ML estimates for known or invented materials (not simulated directly).

compound & symmetry & case & method & remark & result \\
\hline
film of crystalline MoRe on amorphous HfSiO$_4$ & - & - & ML-DFT-r2SCAN & a learned potential made the glass; this method failed a lab check & effective work function 4.45 eV \\
monoclinic Sc$_4$SiTe$_4$ & C2/m & neutral Te vacancy, Te-rich & ML-DFT-r2SCAN & - & defect formation enthalpy ΔH$_f$ 3.02 eV \\